# Machine-learning estimates (not first-principles results)

ML-r2SCAN meta-GGA run on Be2SiS3 (#9), at 300 K finished: 90% quantile of the κL-weighted phonon frequency distribution = 199 cm⁻¹
ML-r2SCAN+rVV10 run on Ta(110) on Ta-ended TaN(0001) (ε-TaN structure) (remark: this method failed a lab check) finished: Young contact angle θY = 7 degrees
ML-r2SCAN meta-GGA run on Mg13Zr2Sc8Mn15Nb3 (P4/mmm) finished: μ_0M_s = 0.034 T
ML-r2SCAN+U run on NaNi(SO4)2 (#2) finished: predicted change in the smallest direct energy gap per unit volumetric strain = -0.20 eV
ML-r2SCAN+U run on Hf3Mn2NiO9 (hafnium manganese nickel oxide) (#14), neutral O vacancy (V_O) finished: ΔM_tot per vacancy = -0.002 μ_B
ML-r2SCAN meta-GGA run on intermetallic Co5Ni3 (#229) finished: magnitude of the spin polarization at the Fermi level = 70.7 %
ML-r2SCAN+U run on FeCrWO6 (P21/c) finished: maximum magnetic moment on an individual atom = 4.0 μ_B
ML-r2SCAN meta-GGA run on Y2AsO (#166) finished: P-wave velocity VP = 5.69 km/s
ML-r2SCAN+rVV10 run on interface between Ag(111) and MnP-structured IrSi(010) (remark: this method failed a lab check) finished: Young contact angle θY = 13 degrees
ML-r2SCAN meta-GGA run on intermetallic Co5Cu3 (#164) finished: plasmonic quality factor −ε1/ε2 at 633 nm = 0.64
ML-r2SCAN meta-GGA run on Ba2MgO3 (barium magnesium oxide) (#15) finished: max. polar LO freq. = 679 cm⁻¹
ML-r2SCAN meta-GGA run on Mg5Au2O8 (I4/mmm) finished: hole DOS mass mdh = 4.0 m_0